Calculated results with some random noise added

crystal	case	theory	result
monoclinic HfO2	nearest-neighbor pair of a Sn_Hf substitution and a La_Hf substitution	approximate HSE06	binding energy with pair and constituents neutral 0.63 eV
β-Ga2O3	nearest-neighbour configuration of Mg on the Ga sublattice and substitutional Al on the Ga site	approximate HSE06	charge-conserving binding energy for Al_Ga(0) + Mg_Ga(0) → Al_Ga–Mg_Ga(0) -0.24 eV